Surrogate-model predictions

formula; symmetry; system; method; result
baddeleyite-type hafnium dioxide; -; N–Si complex (N_i–Si_O); surrogate HSE06 hybrid DFT; complex binding energy for (Si_O–N_i)⁺⁸ formed from Si_O⁺⁶ + N_i⁺² (energy released on pairing) -1.59 eV
alpha-aluminium oxide; R-3c, no. 167; Sn–Be complex (Sn_Al–Be_Al); surrogate HSE06 hybrid DFT; complex binding energy for (Be_Al–Sn_Al)⁻² formed from Be_Al⁻¹ + Sn_Al⁻¹ (energy released on pairing) -0.11 eV
diamond cubic Si; Fd-3m; interstitial Cr next to interstitial O; ML-HSE06 hybrid DFT; complex binding energy for (Cr_i–O_i)⁰ formed from Cr_i⁰ + O_i⁰ (energy released on pairing) 0.55 eV
4H-silicon carbide; P6_3mc, no. 186; F–Al complex (F_Si–Al_Si); ML-predicted HSE06 hybrid DFT; complex binding energy for (Al_Si–F_Si)⁺¹ formed from Al_Si⁻¹ + F_Si⁺² (energy released on pairing) 1.25 eV
wurtzite gallium(III) nitride; P6_3mc, no. 186; O–vacancy complex (O_i–Vac_N); ML-estimated HSE06 hybrid DFT; complex binding energy for (Vac_N–O_i)⁺² formed from Vac_N⁺² + O_i⁰ (energy released on pairing) 1.69 eV
monoclinic gallia; -; Ga–Se complex (Ga_i–Se_O); ML-HSE06 hybrid DFT; complex binding energy for (Se_O–Ga_i)⁺⁵ formed from Se_O⁺² + Ga_i⁺³ (energy released on pairing) -1.06 eV
monoclinic zirconium oxide; P2_1/c, no. 14; In–Ge complex (In_Zr–Ge_Zr); estimated HSE06 hybrid DFT; complex binding energy for (Ge_Zr–In_Zr)⁺² formed from Ge_Zr⁺¹ + In_Zr⁺¹ (energy released on pairing) 0.27 eV
rutile GeO2; P42/mnm; Ag on Ge's site next to N on O's site; ML-predicted HSE06 hybrid DFT; complex binding energy for (Ag_Ge–N_O)⁻¹ formed from Ag_Ge⁻¹ + N_O⁰ (energy released on pairing) 0.77 eV